Estimated by a model fitted to DFT

crystal; space group; case; theory; result
ZnSe; F-43m; diffusing Sr interstitials, q = +2, zinc-blende; surrogate r2SCAN; activation energy for migration 1.25 eV
YOF; R-3m; interstitial W [+6], rhombohedral; ML-HSE06; activation energy for migration 2.55 eV
cubic C (carbon); Fd-3m, cubic; diffusion of carbon-site vanadium via carbon vacancies, diamond-cubic, charge state -1; ML-estimated DFT-HSE06; migration barrier 7.87 eV
ZnS; F-43m; Ga migration by the interstitial mechanism, zinc-blende, charge +1; surrogate r2SCAN; kinetic barrier to long-range diffusion 0.98 eV
tetragonal ZrO2; -; Re_Zr–V_Zr pair in the -1 charge state; ML-r2SCAN; kinetic barrier to long-range diffusion 3.46 eV
3C-SiC; -; Mn_Si + V_Si complex in the +2 charge state; ML-estimated HSE06; migration barrier 6.12 eV
CaF2; -; interstitial Bi in charge state +1, fluorite-type; ML-r2SCAN; migration barrier 1.3 eV
ZnTe; -; diffusing Hf interstitials in charge state +2, zinc-blende; ML-estimated r2SCAN; migration barrier 1.46 eV
GaSb; F-43m; B migration by the vacancy mechanism, zinc-blende, on Ga's site, paired with a vacancy of Ga, charge -2; ML-estimated HSE06; hopping barrier for long-range diffusion 2.16 eV
ZnO; P63mc; interstitial Fe diffusion, wurtzite, charge +2; ML-predicted r2SCAN; diffusion barrier 0.95 eV
GeO2; -; diffusing S interstitials carrying total charge 0, rutile; surrogate HSE06; rate-limiting migration barrier 0.89 eV
TaC; -; substitutional Sr on the Ta sublattice diffusing with a Ta vacancy, rock-salt; surrogate r2SCAN; migration barrier 4.72 eV